WZrSrO6 [P312]
functional: ML-r²SCAN
electron m* (∥ c): 5.8 m_0

ordered Hg0.5Cd0.5Se [Pnma]
functional: ML-r²SCAN+rVV10
electron m* (∥ c): 0.113 m_0

NiCePb2O6 [R3]
functional: ML-r²SCAN+U
electron m* (∥ c): 2.07 m_0

strontium metaniobate [P-31m]
functional: ML-r²SCAN
electron m* (∥ c): 9.6 m_0

LaPuO5 [C2/c]
functional: ML-r²SCAN
electron m* (∥ c): 2.74 m_0

Ga2BeTe2 [Ibam]
functional: ML-r²SCAN
electron m* (∥ c): 0.29 m_0

SnTi4MnO12 [Cmmm]
functional: ML-r²SCAN+U
electron m* (∥ c): 1.52 m_0

Sn4GaInK2 [P2_12_12_1]
functional: ML-r²SCAN+rVV10
electron m* (∥ c): 0.49 m_0

SrCs2Te2 [Ibam]
functional: ML-r²SCAN+rVV10
electron m* (∥ c): 0.32 m_0

AlSr3N3 [Cmcm]
functional: ML-r²SCAN
electron m* (∥ c): 0.35 m_0

Rb2GeSe3O12 [R-3m]
functional: ML-r²SCAN
electron m* (∥ c): 0.42 m_0

Al2Ga2SiO8 [C2/m]
functional: ML-r²SCAN+rVV10
electron m* (∥ c): 0.40 m_0

IrLu7Gd8O24 [P-1]
functional: ML-r²SCAN
electron m* (∥ c): 6.2 m_0

CaIn2O4 [P321]
functional: ML-r²SCAN
electron m* (∥ c): 0.31 m_0

AlGe2As [I-42d]
functional: ML-r²SCAN+rVV10
electron m* (∥ c): 0.30 m_0

Zn2Be3Mg5Se6S4 [P-1]
functional: ML-r²SCAN
electron m* (∥ c): 0.38 m_0